# Surrogate-model predictions for real and hypothetical materials (not calculations)

Cmc21 Ge2ON2(110) on Pm-3m TmTl(111)
functional: ML-r²SCAN+rVV10
remark: this method failed a lab check
ideal work of separation (W_sep): 3.2 J/m²

Fm-3m Pt(100) on P6/mmm YGa2(10-11), fit 4
functional: ML-r²SCAN+rVV10
remark: this method failed a lab check
ideal work of separation (W_sep): 4.4 J/m²

monoclinic HfS3(001)/fcc Cu(111), lattice match 2
functional: ML-r²SCAN+rVV10
remark: this method failed a lab check
ideal work of separation (W_sep): 1.3 J/m²

cubic ZrMo2(111)/tetragonal Ba2OTe(001)
functional: ML-r²SCAN+rVV10
remark: this method failed a lab check
ideal work of separation (W_sep): 1.2 J/m²

tetragonal FePd(100)/cubic V3Ge(110)
functional: ML-r²SCAN+rVV10
remark: this method failed a lab check
ideal work of separation (W_sep): 5.1 J/m²

chalcopyrite MgGeAs2(110)/orthorhombic Sb2Se3(100)
functional: ML-r²SCAN+rVV10
remark: this method failed a lab check
ideal work of separation (W_sep): 0.4 J/m²

I-42d CuInSe2(101) on R-3m KTbS2(0001)
functional: ML-r²SCAN+rVV10
remark: this method failed a lab check
ideal work of separation (W_sep): 0.3 J/m²

antiperovskite Ti3InN(110)/tetragonal Ba2PbO4(101), lattice match 2
functional: ML-r²SCAN+rVV10
remark: this method failed a lab check
ideal work of separation (W_sep): 4.6 J/m²

tetragonal Si3Ge(112) [diamond structure (110)]/hexagonal MoSe2(0001)
functional: ML-r²SCAN+rVV10
remark: this method failed a lab check
ideal work of separation (W_sep): 0.4 J/m²

cubic RuSi(100)/hexagonal NbSi2(10-11)
functional: ML-r²SCAN+rVV10
remark: this method failed a lab check
ideal work of separation (W_sep): 3.7 J/m²

cubic VH2(111)/tetragonal CuGaSe2(110), lattice match 2
functional: ML-r²SCAN+rVV10
remark: this method failed a lab check
ideal work of separation (W_sep): 0.7 J/m²

P213 CoSi(110) on P42/mnm RuIn3(101)
functional: ML-r²SCAN+rVV10
remark: this method failed a lab check
ideal work of separation (W_sep): 2.5 J/m²

rhombohedral Ba2PCl(10-14)/cubic CoAl(110)
functional: ML-r²SCAN+rVV10
remark: this method failed a lab check
ideal work of separation (W_sep): 1.4 J/m²

monoclinic Zn2V2O7(110)/fcc Ag(100)
functional: ML-r²SCAN+rVV10
remark: this method failed a lab check
ideal work of separation (W_sep): 0.8 J/m²

C2/m NbAs2(20-1) on P-3m1 CaZn2P2(10-11)
functional: ML-r²SCAN+rVV10
remark: this method failed a lab check
ideal work of separation (W_sep): 0.8 J/m²

orthorhombic CuTe(001)/rhombohedral GaF3(01-12)
functional: ML-r²SCAN+rVV10
remark: this method failed a lab check
ideal work of separation (W_sep): 0.2 J/m²